{"formula": "YbSbO4", "sg": "C2/c", "case": "at 300 K", "xc": "ML-r2SCAN", "4ph percentage of the scattering rate of heat-carrying modes": 4.63}
{"formula": "K2Se3", "sg": "I213", "case": "at 300 K", "xc": "ML-r2SCAN+rVV10", "4ph percentage of the scattering rate of heat-carrying modes": 8.5}
{"formula": "PdNCl", "sg": "P4/nmm", "case": "at 300 K", "xc": "ML-r2SCAN", "4ph percentage of the scattering rate of heat-carrying modes": 22.0}
{"formula": "Ac6MgGe2S14", "sg": "P3", "case": "at 300 K", "xc": "ML-r2SCAN", "4ph percentage of the scattering rate of heat-carrying modes": 4.93}
{"formula": "Ba3Ca4O7", "sg": "Immm", "case": "at 300 K", "xc": "ML-r2SCAN", "4ph percentage of the scattering rate of heat-carrying modes": 15.3}
{"formula": "TbBiSe", "sg": "Pnma", "case": "at 300 K", "xc": "ML-r2SCAN", "4ph percentage of the scattering rate of heat-carrying modes": 9.8}
{"formula": "Na2B3O4H3", "sg": "P212121", "case": "at 300 K", "xc": "ML-r2SCAN", "4ph percentage of the scattering rate of heat-carrying modes": 20.2}
{"formula": "Sc2SiO4Se", "sg": "Pbcm", "case": "at 300 K", "xc": "ML-r2SCAN", "4ph percentage of the scattering rate of heat-carrying modes": 7.1}
{"formula": "CaMgB14", "sg": "Imma", "case": "at 300 K", "xc": "ML-r2SCAN", "4ph percentage of the scattering rate of heat-carrying modes": 3.24}
{"formula": "CaPrH5", "sg": "P21/c", "case": "at 300 K", "xc": "ML-r2SCAN", "4ph percentage of the scattering rate of heat-carrying modes": 5.51}
{"formula": "CaBeTe2", "sg": "Pmn21", "case": "at 300 K", "xc": "ML-r2SCAN+rVV10", "4ph percentage of the scattering rate of heat-carrying modes": 9.8}
{"formula": "YCoPO4", "sg": "P21/c", "case": "at 300 K", "xc": "ML-r2SCAN+U", "4ph percentage of the scattering rate of heat-carrying modes": 8.0}
{"formula": "GePb3SO4", "sg": "P63mc", "case": "at 300 K", "xc": "ML-r2SCAN+rVV10", "4ph percentage of the scattering rate of heat-carrying modes": 19.5}
{"formula": "CaNi(SeO3)2", "sg": "C2221", "case": "at 300 K", "xc": "ML-r2SCAN", "4ph percentage of the scattering rate of heat-carrying modes": 13.0}
{"formula": "Gd4SiO8", "sg": "Pnma", "case": "at 300 K", "xc": "ML-r2SCAN", "4ph percentage of the scattering rate of heat-carrying modes": 9.3}
{"formula": "BiSb3Se6", "sg": "Cm", "case": "at 300 K", "xc": "ML-r2SCAN+rVV10", "4ph percentage of the scattering rate of heat-carrying modes": 9.0}